crystal	symmetry	case	theory	remark	result
monoclinic FeP4	P21/c, No. 14	O_P defect	ML-r2SCAN with HSE06 band edges	further charges may be stable	acceptor ionization energy (0/-) 1.65 eV
elpasolite Rb2NaFeF6	-	-	ML-r2SCAN, quasi-harmonic to first order	-	mean linear thermal expansion coefficient at room temperature from r2SCAN 30.2 ×10⁻⁶ K⁻¹
CsKPtSe2	P-1	-	ML-HSE06, on the structure from r2SCAN+rVV10	-	ε∞ (HSE06) 5.19
β-(Al0.75In0.25)2O3/β-(Al0.375Ga0.625)2O3 heterojunction (substrate: β-Lu2O3(010))	-	-	an ML model of a dielectric-dependent hybrid + spin-orbit coupling	this method failed a lab check	conduction band offset of β-Al0.75Ga1.25O3 with respect to β-Al1.5In0.5O3 -0.09 eV